Rough figures, taken from calculations and perturbed at random

## Ga2O3 (space group C2/m), interstitially diffusing Br, q = -1, β-phase
approximate r2SCAN results
remark: In r2SCAN a form with the displaced host atom further from the guest, or the host further rearranged, lies up to 0.2 eV below the lowest compact form
energy barrier for diffusion (excluding formation) (along [0 1 0]): 0.69 eV

## bixbyite In2O3, -4 state of the Mg_In–V_In complex
approximate r2SCAN results
remark: The guest and the vacancy have formal charges of one sign, so they may repel, and be kept together only by the definition
migration barrier (in all three dimensions): 2.19 eV

## SiC (space group F-43m), interstitial Mo in the 0 charge state, 3C
approximate r2SCAN results
diffusion barrier (in all three dimensions): 2.25 eV

## SiGe (space group F-43m), Hf migration by the interstitial mechanism, ordered zinc-blende, charge 0, unpaired electrons: 2
approximate r2SCAN results
remark: If the spin changes on the way, to 0 unpaired electrons, the barrier in HSE06 could be as low as 1.75 eV
migration barrier (in all three dimensions): 1.66 eV

## HfO2 (space group Pca21), substitutional Ta on the Hf sublattice diffusing with a Hf vacancy, q = -3, polar orthorhombic
approximate r2SCAN results
migration energy (along [0 0 1]): 2.87 eV

## TaN, Si_Ta + V_Ta complex, WC-type
approximate r2SCAN results
rate-limiting migration barrier (within the (0 0 1) plane): 3.49 eV

## BN, interstitially diffusing Al carrying total charge +1, hexagonal
approximate HSE06 results
migration barrier (within the (0 0 1) plane): 0.04 eV

## CdTe (space group F-43m), vacancy-mediated scandium diffusion, zinc-blende, on Cd's site, paired with a vacancy of Cd, charge -1
approximate r2SCAN results
activation energy for migration (in all three dimensions): 1.12 eV

## ZrSiO4, Hf atom at an interstitial site with charge +4, zircon-type
approximate HSE06 results
activation energy for migration (along [0 0 1]): 1.13 eV

## In0.5Ga0.5As, with In and Ga in alternate (001) planes (the real alloy is mostly random), vacancy-mediated Sb_As (V_As partner) with charge +1
approximate r2SCAN results
migration energy (in all three dimensions): 3.05 eV

## GaSb, -3 state of the Y_Ga-V_Ga pair, zinc-blende
approximate HSE06 results
remark: The lowest form's or the saddle's largest moves, in the smaller cell and then in HSE06, add up to over 0.8 Å, so HSE06's value is less sure
hopping barrier for long-range diffusion (in all three dimensions): 2.28 eV

## ZnO, Cd on Zn moving with a neighbouring V_Zn in charge state -2, wurtzite
approximate HSE06 results
migration barrier (in all three dimensions): 1.12 eV

## NiSi2 (space group Fm-3m), substitutional Ga on the Ni sublattice diffusing with a Ni vacancy, fluorite-type
approximate r2SCAN results
remark: In r2SCAN the search met a form with two or more host atoms on other elements' sites, 3.3 eV under the path's top; The r2SCAN search in 96 sites also met a path whose top is at only about 3.0 eV
kinetic barrier to long-range diffusion (in all three dimensions): 3.7 eV

## wurtzite BeO, Br(i) with charge +1
approximate r2SCAN results
long-range migration barrier (within the (0 0 1) plane): 2.16 eV

## ZrO2, Mn interstitial with charge +2, monoclinic, unpaired electrons: 3
approximate HSE06 results
remark: If the spin changes on the way, to 5 unpaired electrons, the barrier in r2SCAN could be as low as 2.84 eV; If the spin changes on the way, to 5 unpaired electrons, the barrier in HSE06 could be as low as 2.46 eV
migration barrier (along [1 0 1]): 2.34 eV

## GeO2, +3 state of the Ta interstitial, rutile
approximate r2SCAN results
migration enthalpy (along [0 0 1]): 3.21 eV

## HfZrO4 (space group Pc), P(i)(+5), ordered ferroelectric
approximate r2SCAN results
remark: r2SCAN's barrier changed by -0.33 eV from the smaller supercell to the larger, so it may not be converged in the cell's size
migration barrier (along [1 0 0]): 1.6 eV

## LiTaO3, Zn in interstitial configuration in charge state +2, rhombohedral
approximate r2SCAN results
rate-limiting migration barrier (within the (0 0 1) plane): 1.91 eV

## CaF2 (space group Fm-3m), Br migration by the interstitial mechanism, fluorite-type, charge -1
approximate HSE06 results
energy barrier for diffusion (excluding formation) (within the (1 1 1) plane): 0.49 eV

## GaP (space group F-43m), magnesium migration by the vacancy mechanism, zinc-blende, on Ga's site, paired with a vacancy of Ga, charge -4
approximate r2SCAN results
remark: The guest and the vacancy have formal charges of one sign, so they may repel, and be kept together only by the definition; In r2SCAN a form with the empty site further from the guest, or the host further rearranged, lies up to 0.3 eV below the lowest compact form; The r2SCAN search in 216 sites also met a path whose top is at only about 1.8 eV
long-range migration barrier (in all three dimensions): 1.89 eV

## MgO, diffusing Mn interstitials carrying total charge +2, rock-salt, unpaired electrons: 5
approximate HSE06 results
diffusion barrier (in all three dimensions): 0.89 eV

## SiO2, S in interstitial configuration carrying total charge 0, α-quartz
approximate HSE06 results
migration energy (along [0 0 1]): 0.52 eV

## LaAlO3 (space group R-3c), +5 state of P atom at an interstitial site, rhombohedral
approximate r2SCAN results
remark: r2SCAN's barrier changed by +0.54 eV from the smaller supercell to the larger, so it may not be converged in the cell's size
migration energy (in all three dimensions): 1.11 eV

## zinc-blende ZnS, H on interstitial sites [+1]
approximate HSE06 results
migration barrier (in all three dimensions): 0.98 eV